compound, method, remark, work of separation W_sep [J/m2]
Ti-ended Ti₅Si₃(0001) (Mn5Si3 structure)–Ni(001) interface, ML-r2SCAN+rVV10, this method failed a lab check, 4.45
B-ended AlB₂(0001) (aluminium diboride structure)–Sb(0001) interface, ML-r2SCAN+rVV10, this method failed a lab check, 0.71
PbWO₄(001) (scheelite structure)–Pt(001) interface, ML-r2SCAN+rVV10, this method failed a lab check, 0.87
Si-ended Mo₃Si(110) (A15 structure)–La(111) interface, ML-r2SCAN+rVV10, this method failed a lab check, 2.89